Calculated results with some random noise added

## wurtzite GaN, Fe on Ga's site next to interstitial F
approximate HSE06 results
remark: Fe_Ga–F_i(+1) can rearrange into a lower defect; Fe_Ga–F_i can rearrange into a lower defect
transition level below conduction band (+1/0): 2.55 eV

## anatase TiO2, Ru_int [+2]
approximate r2SCAN results
migration barrier (in all three dimensions): 1.84 eV

## α-Al2O3, nearest-neighbour configuration of the F-on-O substitution and one C atom in place of a host O atom
approximate HSE06 results
remark: C_O–F_O(+5) may not be converged; the host may rearrange around C_O–F_O(+5); C_O(+4) may not be converged
reaction energy gain for C_O(+4) + F_O(+1) → C_O–F_O(+5): -0.94 eV

## monoclinic ZrO2, N_O-Ta_Zr complex
approximate HSE06 results
(+3/0) level measured from the valence band maximum: 1.76 eV

## CdTe, Sb(i)(+3), zinc-blende
approximate HSE06 results
migration enthalpy (in all three dimensions): 0.46 eV

## wurtzite AlN, C_N-Mg_Al pair
approximate HSE06 results
remark: C_N–Mg_Al(+5) can rearrange into a lower defect; C_N–Mg_Al(+5) may not be converged; C_N(+5) may not be converged
binding energy of the +5 complex: 3.06 eV

## silicon, Se on Si's site next to interstitial Ni
approximate HSE06 results
transition level below conduction band (+2/+1): 0.86 eV

## 4H-SiC, nearest-neighbor pair of a Cl_C substitution and substitutional B on the C sublattice
approximate HSE06 results
binding energy of the complex formed via B_C(-1) + Cl_C(+2) → B_C–Cl_C(+1): 1.2 eV

## monoclinic HfO2, Y at a site normally held by Hf directly beside one Sn atom in place of a host Hf atom
approximate HSE06 results
transition level above valence band (+1/0): 0.44 eV

## alpha-quartz SiO2 [P3221], S_O substitutional defect next to Al on the Si sublattice
approximate HSE06 results
binding energy for Al_Si(-1) + S_O(0) → Al_Si–S_O(-1): -0.15 eV

## bixbyite In2O3 [Ia-3], nitrogen atom occupying an oxygen site
approximate HSE06 results
transition level above valence band (+4/+3): 1.23 eV

## rutile GeO2, first-neighbour pair formed by the Ge monovacancy and the F-on-O substitution
approximate HSE06 results
remark: F_O–v_Ge can rearrange into a lower defect; v_Ge(-4) may not be converged; v_Ge can rearrange into a lower defect
binding energy for E_F pinned at the conduction band's bottom: 2.72 eV

## HfZrO4 [Pc], C at a site normally held by O and substitutional La on the Hf site side by side, an ordered alloy
approximate HSE06 results
ε(+1/-1) referenced to the valence band edge: 3.03 eV

## wurtzite ZnO, Al atom occupying a Zn site next to a Cu_Zn substitution
approximate HSE06 results
binding energy of the neutral pair: 0.18 eV

## zinc-blende GaAs [F-43m], nearest-neighbour pair of the Be_Ga substitutional defect and Si occupying one As site
approximate HSE06 results
binding energy (positive if they attract) (Be_Ga(-1) + Si_As(-1) + h⁺ → Be_Ga–Si_As(-1)): -0.23 eV

## InGaZnO4 [P2/m], substitutional Li on the Zn sublattice paired with a vacancy on the In site, an ordered alloy
approximate HSE06 results
remark: Li_Zn–v_In can rearrange into a lower defect
complex binding energy for total charge -3: -0.41 eV